Compound  Symmetry  Method  Remark  Result
Gd$_{3}$O$_{12}$Y$_{5}$  P1  ML-r2SCAN shifted to the HSE06 gap  -  direct optical absorption coefficient α at λ = 589 nm 0.0 per μm
yttrium(III) fluoride  P$\bar{3}$c1  ML-r2SCAN shifted to the HSE06 gap  -  direct absorption edge (α = 10 μm⁻¹) 10.06 eV
As$_{4}$Pd$_{5}$Rh$_{9}$Si$_{3}$  Ama2  ML-DFT-r2SCAN  probably metallic, and in good metals electrons carry most of the heat  amorphous limit of the lattice thermal conductivity 0.95 W m-1 K-1
La$_{2}$MgO$_{4}$  R3m  ML-DFT-r2SCAN  -  α$_{h}$ 5.2